| Crystal | Method | Remark | n-SBH [eV] |
|---|---|---|---|
| ZnO(000-1) with a HfC overlayer | ML-r2SCAN with HSE06 band edges | this method failed a lab check | 0.1 |
| AlN(10-10) with an YH2 overlayer | ML-r2SCAN with HSE06 band edges | this method failed a lab check | 2.2 |